Surrogate-model predictions

Calculations on a complex of titanium at a hafnium site and a Ni_i interstitial in monoclinic HfO2 in P21/c with estimated HSE06 yield a binding energy associated with Ti_Hf(0) + Ni_i(0) → Ti_Hf–Ni_i(0) of 0.58 eV.